Machine-learning estimates, not calculations

1. diamond-cubic C, Ga interstitial migration, q = -1: ML-estimated r2SCAN migration barrier 4.21 eV
2. rhombohedral LaAlO3, Mn interstitial migration, q = +3: ML-predicted HSE06 migration barrier 1.49 eV
3. BN (F-43m), Ru migration by the interstitial mechanism, zinc-blende, charge 0: estimated HSE06 migration barrier 1.76 eV
4. AlN (P63mc), Y migration by the interstitial mechanism, wurtzite, charge +1: ML-estimated r2SCAN migration barrier 1.54 eV
5. fluorite-type CaF2, Pt interstitial migration, q = +2: surrogate r2SCAN migration barrier 2.25 eV
6. Ge (Fd-3m), Ga migration by the vacancy mechanism, diamond-cubic, on Ge's site, paired with a vacancy of Ge, charge -1: ML-predicted r2SCAN migration barrier 0.83 eV
7. CdTe, vanadium interstitial migration, q = +3: ML-r2SCAN migration barrier 1.05 eV
8. orthorhombic Si2N2O, Hf interstitial migration, q = +1: ML-estimated HSE06 migration barrier 1.09 eV
9. bulk 2H-WS2, Mo interstitial migration, q = +3: ML-HSE06 migration barrier 1.49 eV
10. GaSb, Ga-vacancy-assisted migration of Ga-site Cu, q = -2: ML-predicted r2SCAN migration barrier 1.57 eV
11. rutile SnO2, Ti interstitial migration, q = +2: estimated r2SCAN migration barrier 1.03 eV
12. Cu2O (Pn-3m), N migration by the interstitial mechanism, cuprite, charge -1: surrogate r2SCAN migration barrier 0.99 eV
13. ordered zinc-blende InGaAs2, Al interstitial migration, q = +1: ML-predicted r2SCAN migration barrier 0.93 eV
14. ZnSe, In interstitial migration, q = +1: ML-estimated HSE06 migration barrier 0.94 eV
15. bixbyite Sc2O3, Zr interstitial migration, q = +2: ML-predicted r2SCAN migration barrier 2.11 eV
16. rhombohedral LiTaO3, Hf interstitial migration, q = +2: ML-estimated r2SCAN migration barrier 2.02 eV